Output of a DFT surrogate for real and hypothetical materials (not simulated directly).

Calculations on Al<sub>2</sub>AsCMgV<sub>6</sub> (space group I-4m2, No. 119) with ML-r²SCAN yield a free-carrier plasma frequency of 2.0 eV.

With ML-r²SCAN, we obtain for Au<sub>4</sub>Ba<sub>2</sub>GaHf<sub>2</sub>Zn<sub>9</sub> (space group P-4m2, No. 115) a free-carrier plasma frequency of 3.4 eV.

With ML-r²SCAN, we obtain for Na<sub>4</sub>Eu<sub>2</sub>N (sodium europium nitride) (space group P-3m1, No. 164) a r2SCAN plasma frequency of 2.6 eV.

With ML-r2SCAN+rVV10, we obtain for Sb<sub>3</sub>Te<sub>5</sub> (space group I4/mmm, No. 139) a free-carrier plasma frequency of 5.0 eV.

Calculations on Al<sub>3</sub>Ba<sub>2</sub>In<sub>2</sub>Sr<sub>2</sub>Y (space group Pnma, No. 62) with ML-r²SCAN yield a free-carrier plasma frequency of 1.5 eV.

Calculations on the Ho-Pd-Ga compound HoPdGa<sub>2</sub> (space group Cmce, No. 64) with ML-r²SCAN yield a free-carrier plasma frequency of 3.9 eV.

With ML-r²SCAN, we obtain for the thulium iron silicide TmFe4Si2 (space group Pnnm) a free-carrier plasma frequency of 2.9 eV.

With ML-r²SCAN, we obtain for AsSiTa (space group Pnma, No. 62) a free-carrier plasma frequency of 2.1 eV.

With ML-r²SCAN, we obtain for Ga<sub>6</sub>Te<sub>5</sub> (space group Immm, No. 71) a free-carrier plasma frequency of 4.4 eV.

With ML-r²SCAN, we obtain for BaN2GeB (space group I4mm) a free-carrier plasma frequency of 3.2 eV.

With ML-r²SCAN, we obtain for Cu<sub>3</sub>Ge<sub>2</sub>Ir<sub>3</sub>Ti (space group Pmn2<sub>1</sub>, No. 31) a free-carrier plasma frequency of 3.1 eV.

With ML-r²SCAN, we obtain for Cu<sub>2</sub>Gd<sub>5</sub>Rh<sub>3</sub>TbTl (space group R-3m, No. 166) a free-carrier plasma frequency of 3.5 eV.

Calculations on Y5Ru4In (space group P4/mmm) with ML-r²SCAN yield a free-carrier plasma frequency of 5.2 eV.

Calculations on the Ho-Ni-In compound Ho<sub>2</sub>NiIn (space group P4/mmm, No. 123) with ML-r²SCAN yield a free-carrier plasma frequency of 4.5 eV.

Calculations on TaCr<sub>2</sub>C<sub>2</sub> (tantalum chromium carbide) (space group Immm, No. 71) with ML-r²SCAN yield a free-carrier plasma frequency of 3.1 eV.

Calculations on the Ir-Pd-Cu-Sn compound Ir<sub>2</sub>PdCuSn<sub>4</sub> (space group Amm2, No. 38) with ML-r²SCAN yield a free-carrier plasma frequency of 4.8 eV.

With ML-r²SCAN, we obtain for the Ca-Y-Mg compound Ca<sub>4</sub>YMg<sub>5</sub> (space group P4/mmm, No. 123) a free-carrier plasma frequency of 4.3 eV.

Calculations on W<sub>3</sub>O<sub>5</sub> (tungsten oxide) (space group P-1, No. 2) with ML-r²SCAN yield a free-carrier plasma frequency of 1.2 eV.

Calculations on AsGe<sub>9</sub>PdSe<sub>16</sub> (space group Pmm2, No. 25) with ML-r²SCAN yield a free-carrier plasma frequency of 1.8 eV.

Calculations on CrTiVTe<sub>4</sub> (chromium titanium vanadium telluride) (space group Cm, No. 8) with ML-r²SCAN yield a free-carrier plasma frequency of 0.8 eV.

Calculations on Au<sub>9</sub>GaSb<sub>2</sub> (gold gallium antimonide) (space group P4/mmm, No. 123) with ML-r²SCAN yield a free-carrier plasma frequency of 5.5 eV.

Calculations on Sr4Mg5Al14Fe3 (space group Pmma) with ML-r²SCAN yield a free-carrier plasma frequency of 2.3 eV.

With ML-r²SCAN, we obtain for the Ta-Nb-Fe-W compound TaNb<sub>16</sub>Fe<sub>9</sub>W<sub>4</sub> (space group Ama2, No. 40) a free-carrier plasma frequency of 2.2 eV.

Calculations on Ti2WAl (space group P4/mmm) with ML-r²SCAN yield a free-carrier plasma frequency of 3.9 eV.